According to ML-r²SCAN+U shifted to the HSE06 gap, CoCl2·4H2O [P21/c] has a refractive index at a wavelength of 589 nm of 1.60.
According to ML-r²SCAN shifted to the HSE06 gap, orthorhombic Y₃C₅ON₉ [Pbcm, no. 57] has a refractive index at a wavelength of 589 nm of 2.05.
At the ML-r²SCAN+rVV10 shifted to the HSE06 gap level, (NH4)2ZrP4O13 [P-1] shows a refractive index at a wavelength of 589 nm of 1.61.
According to ML-r²SCAN+rVV10 shifted to the HSE06 gap, triclinic C₁₀H₉MnN₂O₈ [P-1, no. 2] has a refractive index at a wavelength of 589 nm of 1.80.
According to ML-r²SCAN+rVV10 shifted to the HSE06 gap, triclinic C₃₁H₄₁ClCuN₅O [P1, no. 1] has a refractive index at a wavelength of 589 nm of 1.75.
According to ML-r²SCAN shifted to the HSE06 gap, monoclinic LiCoS₂ [P2₁/m, no. 11] has a refractive index at a wavelength of 589 nm of 3.80.
At the ML-r²SCAN shifted to the HSE06 gap level, KIn(SeO4)2 [P-3] shows a refractive index at a wavelength of 589 nm of 1.70.
According to ML-r²SCAN+rVV10 shifted to the HSE06 gap, triclinic Se₁₃H₉Fe₂NO₆As [P-1, no. 2] has a refractive index at a wavelength of 589 nm of 2.66.
At the ML-r²SCAN shifted to the HSE06 gap level, SrYb2F8 [C2/m] shows a refractive index at a wavelength of 589 nm of 1.48.
At the ML-r²SCAN+rVV10 shifted to the HSE06 gap level, orthorhombic C₁₀H₁₀AgFN₄O₄S [P2₁2₁2, no. 18] shows a refractive index at a wavelength of 589 nm of 1.75.
According to ML-r²SCAN+U shifted to the HSE06 gap, cubic MgMnCr₄O₈ [F-43m, no. 216] has a refractive index at a wavelength of 589 nm of 2.10.
At the ML-r²SCAN shifted to the HSE06 gap level, monoclinic Sr₉Mg₃Cr₃N₁₄ [P2₁, no. 4] shows a refractive index at a wavelength of 589 nm of 2.62.
According to ML-r²SCAN shifted to the HSE06 gap, monoclinic As₈H₁₅C₄ [P2₁/c, no. 14] has a refractive index at a wavelength of 589 nm of 2.25.
According to ML-r²SCAN shifted to the HSE06 gap+SOC, rhombohedral ordered RbGaTe₁.₇₅Se₀.₂₅ [R-3m, no. 166] has a refractive index at a wavelength of 589 nm of 2.78.
According to ML-r²SCAN+rVV10 shifted to the HSE06 gap, Ba2SeS [I41/amd] has a refractive index at a wavelength of 589 nm of 2.25.
At the ML-r²SCAN shifted to the HSE06 gap level, monoclinic Cs₄Zr₂Zn₂Si₅As₄O₂₄ [Pm, no. 6] shows a refractive index at a wavelength of 589 nm of 1.75.
At the ML-r²SCAN+rVV10 shifted to the HSE06 gap level, triclinic C₆H₆PdNO₂ [P-1, no. 2] shows a refractive index at a wavelength of 589 nm of 1.98.
At the ML-r²SCAN shifted to the HSE06 gap level, Ba2VP3Pt2O16 [Cmcm] shows a refractive index at a wavelength of 589 nm of 2.06.
At the ML-r²SCAN+rVV10 shifted to the HSE06 gap level, monoclinic Ba₂MnBiP [P2₁/m, no. 11] shows a refractive index at a wavelength of 589 nm of 3.70.
According to ML-r²SCAN+U shifted to the HSE06 gap, triclinic KMn(SeO₃)₂ [P-1, no. 2] has a refractive index at a wavelength of 589 nm of 1.93.
According to ML-r²SCAN+U shifted to the HSE06 gap, CaFeF5 [P21/c] has a refractive index at a wavelength of 589 nm of 1.50.
At the ML-r²SCAN+rVV10 shifted to the HSE06 gap level, monoclinic ordered Rb₀.₅Cs₀.₅HfCl₄ [P2/m, no. 10] shows a refractive index at a wavelength of 589 nm of 1.84.
According to ML-r²SCAN+rVV10 shifted to the HSE06 gap, C9H12OS5 [P-1] has a refractive index at a wavelength of 589 nm of 1.99.
At the ML-r²SCAN shifted to the HSE06 gap level, rhombohedral NaCrOS [R3m, no. 160] shows a refractive index at a wavelength of 589 nm of 2.40.
At the ML-r²SCAN shifted to the HSE06 gap level, LiMnPaS4 [Imma] shows a refractive index at a wavelength of 589 nm of 2.76.
According to ML-r²SCAN+rVV10 shifted to the HSE06 gap, monoclinic ScMnIn₂Te₉ [P2₁/m, no. 11] has a refractive index at a wavelength of 589 nm of 3.42.
At the ML-r²SCAN shifted to the HSE06 gap level, cubic Cs₃AsO₃ [P2₁3, no. 198] shows a refractive index at a wavelength of 589 nm of 1.81.
According to ML-r²SCAN+rVV10 shifted to the HSE06 gap, orthorhombic CsTl₄Br₅ [Immm, no. 71] has a refractive index at a wavelength of 589 nm of 2.16.
At the ML-r²SCAN+U shifted to the HSE06 gap level, Co3Al2O6 [C2/m] shows a refractive index at a wavelength of 589 nm of 1.97.
At the ML-r²SCAN shifted to the HSE06 gap level, KRb2Na2PuO6 [P-1] shows a refractive index at a wavelength of 589 nm of 1.92.
At the ML-r²SCAN+rVV10 shifted to the HSE06 gap level, monoclinic TlGaS₂ [C2/c, no. 15] shows a refractive index at a wavelength of 589 nm of 2.76.
At the ML-r²SCAN shifted to the HSE06 gap level, orthorhombic AgPtSbS₂ [Cmc2₁, no. 36] shows a refractive index at a wavelength of 589 nm of 4.17.